Estimates, from a fitted model

For each compound: ML-estimated elastic constant C11 [GPa]; ML-estimated Debye temperature [K]; ML-estimated room-temperature thermal conductivity [W/(m K)]
FeN2, 495 760 47.2
Pt0.77Rh0.23, 341 270 56
Al0.44Sc0.56N, 375 820 10.4
Tl3Te3As, 27.4 98 0.374
F2, 6.3 160 2.33
AgSb (Pm-3m), 92 160 28.2
GdFe, 93 240 10.2
SnNb2O7, 270 480 3.19
VCo2O, 296 430 23.5
K2N (P-31m), 33.1 220 2.13
Tb3Co5O12, 303 510 6.0
ScNiAl4.85P0.15, 205 550 38.9
Zn3B3P5, 192 520 12.7
GdB3F12, 60 310 2.94
TiCr2O8, 125 380 3.23
rhombohedral Ag1.7K0.3O (R3, no. 146), 78 170 0.89
FeHSe, 83 240 4.79
Cs2CoI4, 18.2 99 0.58
cubic Re3Sb7 (Im-3m, no. 229), 213 280 6.1
Cu0.11Pt0.89, 345 260 65
W3Sb5.42Te1.58 (Im-3m), 178 250 4.02
BaCd(CO3)2, 141 330 2.07
Ti1.43Ni0.57, 194 380 4.98
KGd3ICl9, 45.5 190 0.79
EuTmB8Rh2C, 371 500 10.4
K2PdBr3.28Cl0.72, 27.1 150 0.99
Sb7W3, 188 270 6.4
Mn2Si, 264 550 9.2
Ga8Bi2O15, 175 410 2.95
PSb, 121 250 9.2
Mn0.99Ba0.01Te, 66 190 2.08
Ag3Sb0.85Bi0.15O4, 118 220 1.34